Predictions of a model fitted to DFT for real and hypothetical materials

compound & space group & system & theory & remark & result \\
\hline
La2CoOs3Ge4 & P-4m2 & neutral La vacancy, La-rich & ML-r2SCAN meta-GGA & - & formation energy 4.81 eV \\
scandium trialuminide/H-terminated diamond (110) metal-semiconductor junction & - & - & ML-r²SCAN with HSE06 band edges & this method failed a lab check & n-type Schottky barrier height 4.88 eV \\
Gd-Pd-Cd compound GdPdCd & P-62m & - & ML-r2SCAN meta-GGA & - & B_0 87 GPa \\
FeZn13/silicon (110) metal-semiconductor junction, with segregated As & - & - & ML-r2SCAN meta-GGA & - & areal energy density of the interface 0.81 J m⁻² \\
WRh3/diamond (110) metal-semiconductor junction & - & - & ML-r2SCAN meta-GGA & - & areal energy density of the interface 4.33 J m⁻² \\
CaDy16HfS20Se7 & Cm & - & ML-r2SCAN meta-GGA & 4f levels left out & predicted VBM–CBM gap 1.84 eV \\
LiTlBr4 (lithium thallium bromide) & P212121 & (100) surface & ML-r²SCAN+rVV10 & - & ionization potential 7.32 eV \\
InGaTe6 (indium gallium telluride) & Fmm2 & - & ML-HSE06 hybrid DFT & - & predicted VBM–CBM gap 0.74 eV \\
nickel disilicide/gallium arsenide (100) metal-semiconductor junction & - & - & ML-r2SCAN meta-GGA & - & areal energy density of the interface 0.89 J m⁻² \\
zinc metatitanate (10−14)/iridium (001) interface & - & - & ML-r²SCAN+rVV10 with HSE06 band edges & - & n-type Schottky barrier height 1.84 eV \\
SrAgRhF6 & P312 & at 300 K & ML-r2SCAN meta-GGA & - & lattice thermal conductivity κ_pure of isotopically pure material 1.20 W/mK \\
NO6Sn3Zr10 & P21/m & - & ML-r²SCAN, quasi-harmonic to first order & - & average linear CTE at 300 K (r2SCAN) 8.4 10⁻⁶/K \\
Fe2Na3O12P3Sr & C2/c & - & ML-r²SCAN+U & without LO-TO splitting & highest Γ-point phonon frequency 1135 1/cm \\
LaRh (010) (Cmcm) contact on indium phosphide (110) (F-43m) & - & - & ML-r²SCAN+rVV10 with HSE06 band edges & this method failed a lab check & n-type Schottky barrier height 0.41 eV \\
amorphous Al57C43 oxide & - & - & ML-r²SCAN+rVV10 & a learned potential made the glass & formation energy per atom (E_form) -2.76 eV atom⁻¹ \\
Ba3Al4O9 & P-1 & - & ML-PBE0 & without LO-TO splitting & highest Γ-point phonon frequency 880 1/cm \\